Surrogate-model predictions for known or invented materials (not first-principles results)

ML-r2SCAN+rVV10 run on Cu₃Au(111)/Mg₂SiO₄(100) (remark: this method failed a lab check) finished: ideal work of separation (W_sep) = 0.9 J/m²
ML-r2SCAN+rVV10 run on Ag(111)/MgF₂(110) (remark: this method failed a lab check) finished: ideal work of separation (W_sep) = 0.5 J/m²
ML-r2SCAN+rVV10 run on V(110)/diamond-type C(110) (remark: this method failed a lab check) finished: ideal work of separation (W_sep) = 6.1 J/m²
ML-r2SCAN+rVV10 run on Bi(0001)/B-ended MoB₂(0001) (remark: this method failed a lab check) finished: ideal work of separation (W_sep) = 0.9 J/m²